{"formula": "CdZnSi2P4", "sg": "I-4", "case": "at 300 K", "xc": "ML-r²SCAN", "κL (isotopically pure) [W/(m K)]": 16.0}
{"formula": "Cs5In2BiTe4Se3", "sg": "P1", "case": "at 300 K", "xc": "ML-r2SCAN+rVV10", "κL (isotopically pure) [W/(m K)]": 0.244}
{"formula": "silver zinc gallium telluride AgZn2GaTe4", "sg": "No. 121", "xc": "ML-r²SCAN", "r2SCAN-BTE orientationally averaged lattice thermal conductivity at room temperature in the isotopically pure limit [W/(m K)]": 4.5}
{"formula": "CsRbV2P2O8", "sg": "No. 2", "case": "T/K = 300", "xc": "ML-r2SCAN+U", "κL (isotopically pure) [W/(m K)]": 1.41}
{"formula": "BaSrNb2Ga2O10", "sg": "Cmcm", "xc": "ML-r²SCAN", "r2SCAN-BTE orientationally averaged lattice thermal conductivity at room temperature in the isotopically pure limit [W/(m K)]": 3.3}
{"formula": "Rb2MoO2F4", "sg": "No. 11", "xc": "ML-r²SCAN", "r2SCAN-BTE orientationally averaged lattice thermal conductivity at room temperature in the isotopically pure limit [W/(m K)]": 0.69}
{"formula": "LaAl4SbTe9", "sg": "Aea2", "case": "at 300 K", "xc": "ML-r2SCAN+rVV10", "κL (isotopically pure) [W/(m K)]": 0.71}
{"formula": "silver gallium aluminum oxide Ag2GaAlO4", "sg": "No. 10", "case": "T/K = 300", "xc": "ML-r²SCAN", "κL (isotopically pure) [W/(m K)]": 25.3}